Predictions of a model fitted to DFT for real and hypothetical materials (not calculations).

formula & symmetry & system & theory & remark & result \\
\hline
Cs2NaGdH6 & P2/m & - & ML-r2SCAN+rVV10 & - & E_f -0.36 eV per atom \\
WB/c-BN (001) contact & - & - & ML-r2SCAN with HSE06 band edges & this method failed a lab check & electron Schottky barrier 3.04 eV \\
Hf & P63/mmc & dilute Sn solute & ML-r2SCAN & - & impurity solution energy relative to its pure element -0.83 eV \\
Na8As2Se & Immm, #71 & - & ML-r2SCAN+rVV10 & - & electron band mass 0.146 m_0 \\
Sc11O15N & P1 & N vacancy & ML-HSE06 & further charges may be stable & acceptor ionization energy (0/-) 4.32 eV \\
Ca4TiAs4 & P42/nmc & - & ML-r2SCAN+rVV10 & - & hole eff. mass 0.98 m_0 \\
P-6m2 NbN(10-11) on I-4 InPS4(100) & - & - & ML-r2SCAN+rVV10 & this method failed a lab check & work of separation 2.61 J/m2 \\
(100)-oriented MnCoB2 surface & Pmn21, #31 & - & ML-r2SCAN & - & workfunction 4.52 eV \\